ML estimates for possibly hypothetical materials

We ran ML-r²SCAN+rVV10 on melt-quenched amorphous Si-Y-Al-O (cation ratio Si:Y:Al = 59:36:5) (remark: a learned potential made the glass) and found that its formation energy is -3.31 eV atom⁻¹.
When Ag₆TlSe [No. 63] is calculated with ML-r2SCAN, the bulk resistivity at room temperature is 15.7 uOhm cm.
When orthorhombic inverse perovskite Sr₃SiO(010) contacted by cubic ZrB₁₂(111) is calculated with ML-r²SCAN+rVV10 with HSE06 band edges (remark: this method failed a lab check), the Schottky barrier to the conduction band is 0.98 eV.
We ran ML-r2SCAN on HfW₃Re₂ [No. 164] and found that its rigidity modulus is 146 GPa.
When the (101̄) surface of LaBi₂O₃N [No. 11] is calculated with ML-r2SCAN, the IP is 4.45 eV.
We ran ML-r²SCAN+rVV10 on the (001) surface of Sr₂Ga₂O₅ [No. 61] and found that its surface energy is 1.23 J/m2.
When amorphous cobalt-hafnium-molybdenum (82 at.% Co, 10 at.% Hf and 8 at.% Mo) is calculated with ML-r2SCAN (remark: a learned potential made the glass; the modulus is about 15% above a fully relaxed glass's), the E-modulus is 155 GPa.
We ran ML-r2SCAN on melt-quenched amorphous B-Ge-W-In-O (cation ratio B:Ge:W:In = 67:19:10:4) (remark: a learned potential made the glass) and found that its static dielectric constant is 4.89.
When MnAl₃O₆ [No. 8] is calculated with ML-r2SCAN, the compression modulus is 203 GPa.
We ran ML-RPBE on the (0001) surface of Mg2ScCr3S8 [R-3m] and found that its RPBE adsorption energy of H is 0.18 eV.
We ran ML-r²SCAN+U on Cu₃SiO₄ [No. 66] and found that its formation energy from the elements is -1.49 eV atom⁻¹.
We ran ML-r2SCAN on the (0001) surface of Mo₄Nb₄Ge₃Pt₆ [No. 187] and found that its work function is 4.65 eV.